Estimates for ideal, clean interfaces

When Sb(0001) on top of Cs2SnCl6(100) is calculated with ML-estimated r2SCAN+rVV10 (remark: this method failed a lab check: work of separation), the W_sep is 0.2 J/m^2.